Estimated by a model fitted to DFT

ML-r²SCAN+rVV10 gives a Zn (0001)/Ca4As2O (101) junction (remark: this method failed a lab check: work of separation) a separation work of 1.06 J/m^2.

ML-r²SCAN+rVV10 predicts that an IrO2 (100)/ZnSnF6 (01-12) junction (remark: this method failed a lab check: work of separation) has a separation work of 1.27 J/m^2.

ML-r²SCAN+rVV10 gives Pm-3m Sc3InN(100) on Fm-3m KBr(100) (remark: this method failed a lab check: work of separation) a separation work of 0.68 J/m^2.

ML-r²SCAN+rVV10 gives Pb(001) on HfO2(111) (baddeleyite structure) (remark: this method failed a lab check: a work of adhesion's change between two substrates) an ideal work of separation (W_sep) of 0.45 J/m^2.

ML-r²SCAN+rVV10 predicts that a VTc (110)/ZrMo2 (110) junction has a separation work of 5 J/m^2.

ML-r²SCAN+rVV10 gives a Pb2ZrTiO6 (100) [perovskite (110)]/cubic CsPbBr3 (110) junction a separation work of 0.93 J/m^2.

ML-r²SCAN+rVV10 gives I-4 Zr3Te(110) on Pnma NiGe(001) a separation work of 4.16 J/m^2.

ML-r²SCAN+rVV10 predicts that a K (111)/Zr (0001) junction has a separation work of 0.98 J/m^2.

ML-r²SCAN+rVV10 predicts that a Nb6C5 (11-1)/MgB2 (0001) junction has a separation work of 4.35 J/m^2.

ML-r²SCAN+rVV10 gives a Fe (110)/Cu3Al (001) junction a separation work of 3.44 J/m^2.

ML-r²SCAN+rVV10 gives an ε-GaSe (0001)/BAs (110) junction a separation work of 0.28 J/m^2.

ML-r²SCAN+rVV10 predicts that a RbAlF4 (001)/CdUO4 (010) junction has a separation work of 0.2 J/m^2.